Approximate values from a learned model for possibly hypothetical materials:

Within ML-r²SCAN+rVV10, PbNd4O3 (I4/mmm) is found to have a shear modulus of 52 GPa.
Within ML-r²SCAN, Sr₃CaNp₂N₆ (C2/m) is found to have a shear modulus of 67 GPa.
Fe₄Ir₁₁Ru₆Rh₂ (C2/c) was studied in ML-r²SCAN, where its shear modulus equals 177 GPa.
Nb₂SnC (niobium tin carbide) (P3̄m1) was studied in ML-r²SCAN, where its shear modulus equals 70 GPa.
Within ML-r²SCAN, La₃Pt₄Te (Pmma) is found to have a shear modulus of 24 GPa.
Within ML-r²SCAN, CuCr₇N₁₆ (P6̄m2) is found to have a shear modulus of 174 GPa.
VHf₅As (P4/mmm) was studied in ML-r²SCAN, where its shear modulus equals 58 GPa.
Within ML-r²SCAN, NdPtSn (Pnma) is found to have a shear modulus of 43 GPa.
MgZnCdHgS₄ (Cm) was studied in ML-r²SCAN+rVV10, where its shear modulus equals 20 GPa.
Rb₂NpCl₅ (Pnma) was studied in ML-r²SCAN+rVV10, where its shear modulus equals 12 GPa.
Cs₁₁La₁₃N₂Se₆O₁₇ (Pm) was studied in ML-r²SCAN, where its shear modulus equals 22 GPa.
Within ML-r²SCAN+rVV10, RbI₃ (rubidium triiodide) (Pnma) is found to have a shear modulus of 5 GPa.
Within ML-r²SCAN, Ti₄Ni₂Pt₃ (Cmmm) is found to have a shear modulus of 70 GPa.
Within ML-r²SCAN+rVV10, C₃H₃KN₁₀O₂ (P2₁) is found to have a shear modulus of 9 GPa.
VCr₃ (Fm3̄m) was studied in ML-r²SCAN, where its shear modulus equals 93 GPa.
Ru₄ZrN₅ (I4/m) was studied in ML-GGA-PBEsol, where its shear modulus equals 124 GPa.